Machine-learning estimates for known or invented materials:

According to ML-r2SCAN, NpSn$_2$O$_6$ (space group I2$_1$3) has an E(next same-spin CB) − E(lowest CB) of 0.1 eV. At the ML-r2SCAN level, Rb2MoO4 (space group Pnma) shows an E(next same-spin CB) − E(lowest CB) of 0.0 eV. According to ML-r2SCAN+rVV10, CrSbSe3 (space group Pnma) has an E(next same-spin CB) − E(lowest CB) of 0.0 eV. According to ML-r2SCAN, Ra3Cd3B6RuO18 (space group Pma2) has an E(next same-spin CB) − E(lowest CB) of 0.0 eV. According to ML-r2SCAN+rVV10, EuIrI3 (space group C2/m) has an E(next same-spin CB) − E(lowest CB) of 0.2 eV. According to ML-r2SCAN+rVV10, TlGdSeTe (space group R3m) has an E(next same-spin CB) − E(lowest CB) of 0.0 eV. According to ML-r2SCAN+U, CoMgK$_2$F$_6$ (space group Fm$\bar{3}$m) has an E(next same-spin CB) − E(lowest CB) of 1.0 eV. At the ML-r2SCAN+rVV10 level, C$_{26}$H$_{20}$Mn$_2$Hf$_4$O$_{12}$P$_2$ (space group P$\bar{1}$) shows an E(next same-spin CB) − E(lowest CB) of 0.0 eV. At the ML-r2SCAN level, Np$_3$CdRb$_2$O$_{12}$ (space group C2/c) shows an E(next same-spin CB) − E(lowest CB) of 0.0 eV. At the ML-r2SCAN level, MnLa$_2$RaS$_5$ (space group P$\bar{1}$) shows an E(next same-spin CB) − E(lowest CB) of 0.3 eV. At the ML-r2SCAN+U level, Ba2Co2ClF7 (space group P21/m) shows an E(next same-spin CB) − E(lowest CB) of 0.0 eV. According to ML-r2SCAN+U, CoHf$_2$O$_{10}$P$_2$ (space group P2$_1$/c) has an E(next same-spin CB) − E(lowest CB) of 0.0 eV.